Estimated by a model fitted to DFT

ML-predicted HSE06 run on wurtzite ZnO [P63mc], Li interstitial next to an extra, interstitial Ni atom finished: pair binding energy at total charge +2 = -0.41 eV